Estimates, from a fitted model

Columns: ML-estimated volume per atom [Å³]; ML-estimated total thermal conductivity [W/(m K)]; ML-estimated formation enthalpy [eV/at.]
SrTaIrO₆, 13.74, 3.72, -2.3
La₆FeAs₂ (space group P6̄2m, #189), 29.1, 1.06, -0.72
Ni₂Bi₄H₈S₁₃, 17.76, 0.98, -0.31
DyIH, 23.1, 2.20, -1.2
K₈SnO₆ (space group R3̄, #148), 19.67, 1.79, -1.6
Li2In2GaAs5O18, 12.36, 3.79, -1.7
In₀.₉₅C₀.₀₅N, 15.01, 34.9, -0.07
Ba2Zn9S6F10, 16.06, 1.48, -2.2
LiSrAsS3 (space group P21/c), 22.7, 1.02, -1.3
Na2Li4Ge6Te15 (space group C2/c), 29.6, 0.75, -0.44
Ru₂SeIClO₈, 15.41, 1.63, -0.9
AlBH₁₀C₂, 9.95, 2.76, -0.13
Ag₇P₈Fe₇O₃₄, 11.60, 2.60, -1.9
C₇ClIn₄Tl, 17.19, 9.2, 0.22
Ta14Se5, 17.72, 6.6, -0.38
ZrAs₂H₆O₁₀ (space group P2₁, #4), 11.24, 1.92, -1.6
ZnRu, 13.71, 51, -0.07
SrGaBiO₄, 15.76, 1.59, -2.2
Na₃DyF₆, 13.79, 2.44, -3.6
RbTi₃F₁₀, 13.62, 2.01, -3.6
CsAgSe, 32.6, 0.59, -0.8
La₂S₂Se, 26.6, 1.99, -2.5
NdAs₆Ni₆, 15.02, 10.8, -0.52
Nd₃Ge₂ClO₈, 14.92, 2.25, -3.0
Nd2Zn5Si, 19.44, 12.4, -0.53
lithium aluminum tetrafluoride (space group P3₁21, #152), 10.84, 4.90, -3.7
Na4Ga3Si3ClO12, 15.01, 2.69, -2.6
GaB₂H₂Br₃N, 21.1, 1.68, -0.66
Ag₂PtC₆N₆, 18.51, 1.73, 0.37
NbMoO₄, 11.41, 3.97, -2.5
Te₃Se₄O (space group P2₁/c, #14), 27.4, 1.10, -0.15
H₀.₅In₀.₁V₀.₉Se₂, 19.09, 1.14, -0.65